Values estimated by a neural network for materials that may not exist.

ML-r2SCAN run on NbMgCdInO6 (No. 146) finished: energy of cohesion = 5.22 eV/atom
ML-r2SCAN run on SrSiC3 (P6/mmm) finished: energy of cohesion = 6.15 eV/atom
ML-r2SCAN run on Sr4BiPt5 (No. 123) finished: energy of cohesion = 4.52 eV/atom
ML-r²SCAN+rVV10 run on LaYNi2Te5 (No. 11) finished: energy of cohesion = 4.48 eV/atom
ML-r2SCAN run on NiZn3 (No. 139) finished: energy of cohesion = 2.42 eV/atom
ML-r²SCAN+rVV10 run on KPdF5 (No. 15) finished: energy of cohesion = 3.36 eV/atom
ML-r²SCAN+rVV10 run on Ba2Hf5P4 (No. 164) finished: energy of cohesion = 5.82 eV/atom
ML-r2SCAN run on Ti6Re3Hf8 (P63/mcm) finished: energy of cohesion = 6.29 eV/atom
ML-r²SCAN+rVV10 run on MgAuO (Ama2) finished: energy of cohesion = 4.36 eV/atom
ML-r2SCAN run on HfCo5Te (No. 123) finished: energy of cohesion = 4.57 eV/atom
ML-r2SCAN run on Lu2Co3Ru (No. 166) finished: energy of cohesion = 5.15 eV/atom
ML-r2SCAN run on Ca3Ir3Zn (No. 63) finished: energy of cohesion = 4.63 eV/atom
ML-r2SCAN run on TiTaRu2 (No. 123) finished: energy of cohesion = 6.94 eV/atom
ML-r2SCAN run on CaLuIr4 (No. 216) finished: energy of cohesion = 6.47 eV/atom
ML-r²SCAN+rVV10 run on Be3Fe2In4Se12 (No. 8) finished: energy of cohesion = 3.71 eV/atom
ML-r²SCAN+rVV10 run on LaBiBaS5 (No. 139) finished: energy of cohesion = 4.48 eV/atom
ML-r2SCAN run on Cs2CdGe (Cmcm) finished: energy of cohesion = 1.78 eV/atom
ML-r²SCAN+rVV10 run on Li2MgSiSe4 (Pmn21) finished: energy of cohesion = 3.72 eV/atom
ML-r²SCAN+rVV10 run on Ba3Bi2P4 (No. 8) finished: energy of cohesion = 3.76 eV/atom
ML-r2SCAN run on Sr2Be3Al2SiO10 (No. 160) finished: energy of cohesion = 6.19 eV/atom
ML-r²SCAN+rVV10 run on C16H20O2 (P-1) finished: energy of cohesion = 4.82 eV/atom
ML-r2SCAN run on NiPd6Zn5 (No. 71) finished: energy of cohesion = 3.54 eV/atom
ML-r²SCAN+rVV10 run on K2CdHfTe4 (No. 15) finished: energy of cohesion = 3.46 eV/atom
ML-r²SCAN+rVV10 run on Li3LaPoIr (No. 63) finished: energy of cohesion = 3.83 eV/atom
ML-r2SCAN run on Rh5Ir4Bi (No. 123) finished: energy of cohesion = 5.81 eV/atom
ML-r²SCAN+rVV10 run on FeIr2S4 (No. 227) finished: energy of cohesion = 5.13 eV/atom
ML-r²SCAN+rVV10 run on Rb2NpPuTe4 (No. 10) finished: energy of cohesion = 3.96 eV/atom
ML-r2SCAN run on Ta5TiNb5C7 (No. 147) finished: energy of cohesion = 7.83 eV/atom
ML-r²SCAN+rVV10 run on PbGe2O5 (P-1) finished: energy of cohesion = 4.91 eV/atom
ML-r2SCAN run on TlCoF5 (No. 214) finished: energy of cohesion = 3.61 eV/atom
ML-r2SCAN run on Sr2La3Y8Ag4Au9 (P4/mmm) finished: energy of cohesion = 4.21 eV/atom
ML-r²SCAN+rVV10 run on Cu2Ga2Te3S (Fmm2) finished: energy of cohesion = 3.47 eV/atom